Estimates for ideal, clean interfaces

compound & theory & remark & W_sep [J/m²] \\
\hline
pyrite-type PdAs2(110) grown on hexagonal Co(0001) & estimated r2SCAN+rVV10 & - & 2.5 \\
tetragonal Sn(110) grown on tetragonal ThOTe(001) & estimated r2SCAN+rVV10 & this method failed a lab check: work of separation & 0.5 \\
cubic V3Si(100) grown on trigonal HfTe2(0001) & estimated r2SCAN+rVV10 & - & 1.5 \\
monoclinic Co2Al9(101) grown on tetragonal MoSi2(101) & estimated r2SCAN+rVV10 & - & 3.5 \\
P21 AsS2(100) on C2/m As2Te3(100) & estimated r2SCAN+rVV10 & - & 0.3 \\
Cu(111) in contact with Si2N2O(110) & estimated r2SCAN+rVV10 & this method failed its lab check & 1.7 \\
tetragonal Nb5Si3(100) grown on orthorhombic MgSiN2(010) & estimated r2SCAN+rVV10 & this method failed a lab check: work of separation & 2.5 \\
monoclinic TaSe3(10-1) grown on hexagonal YSi2(11-20) & estimated r2SCAN+rVV10 & - & 0.5 \\